Approximate values from a learned model (not calculations):

When CaFeO2Br in C2/m is calculated with ML-r2SCAN+U (remark: without LO-TO splitting), the highest phonon wavenumber at q = 0 (without LO–TO splitting) is 640 cm^-1.
We ran ML-r2SCAN meta-GGA on RuIrZn6 in Cmcm and found that its K0 is 152 GPa.
We ran ML-r2SCAN+rVV10 on Be4SbTe2As2S in P4/mbm and found that its enthalpy of formation is -0.37 eV per atom.
We ran ML-r2SCAN meta-GGA on the dilute limit of Sr doping in body-centered cubic molybdenum and found that its heat of solution ΔH_sol from the pure element is 4.84 eV.
We ran ML-r2SCAN meta-GGA on Ti3MnC2 in P6_3/mmc and found that its average linear thermal expansion coefficient at 300 K is 6.8 ppm/°C.
When Y2Cu2Si in C2/c is calculated with ML-r2SCAN meta-GGA, the bulk resistivity at room temperature is 85 micro-ohm cm.
When O2Cu2Bi in P4/nmm is calculated with ML-r2SCAN meta-GGA, the enthalpy of formation is -0.68 eV per atom.
We ran ML-r2SCAN meta-GGA on W3Ag on amorphous Al2O3 (remark: a learned potential made the glass) and found that its unrelaxed W_sep is 1.25 J/m².
We ran ML-r2SCAN meta-GGA on a neutral Sn-site vacancy (V_Sn) in Ba5Ga5Sn in P-6m2 (tin-rich environment) and found that its defect formation energy is 2.42 eV.
When ZnAu2GeS4 in C2/m is calculated with ML-HSE06 hybrid DFT, the predicted energy gap is 0.85 eV.
We ran ML-r2SCAN meta-GGA on Mn3Fe4Co2As6 in I4/mcm and found that its predicted energy gap is 0.00 eV.
When Tm at the Ba position (Tm_Ba) in Ba(AsH6)H in P-1 is calculated with ML-HSE06 hybrid DFT (remark: further charges may be stable; 4f levels left out), the (+1/0) level relative to the valence band maximum is 3.36 eV.
We ran ML-r2SCAN meta-GGA on La3Ti8Al6IrPd4 in P4/mmm and found that its K0 is 103 GPa.
We ran ML-r2SCAN with HSE06's shift on glassy BaAlON (30.7 at.% Ba, 18 at.% Al, 38.5 at.% O and 12.8 at.% N) (remark: a learned potential made the glass; this method failed a lab check) and found that its predicted Eg (Tauc) is 3.01 eV.
We ran ML-r2SCAN+rVV10 with HSE06 band edges on N at the Se position (N_Se) in As2Se3 (arsenic(III) selenide) in P2_1/c (remark: further charges may be stable) and found that its acceptor ionization energy (0/-1) is 0.51 eV.
We ran ML-r2SCAN meta-GGA on Rb7LiNpSb2Te11 in Cmcm and found that its ε_elec from r2SCAN is 6.99.